aluminum nitride(11-20) [P63mc, #186], from the bulk band edges | ML-HSE06 | E_vac − E_VBM 6.70 eV
MnMoN2 [R3m], (11-20) surface, from the bulk band edges | ML-r²SCAN | E_vac − E_VBM 4.01 eV
CrSi4O11(11-1) [P1, #1], from the bulk band edges | ML-HSE06 | E_vac − E_VBM 9.46 eV
iron(III) metaphosphate(10-10) [P-6m2, #187], from the bulk band edges | ML-HSE06 | E_vac − E_VBM 10.57 eV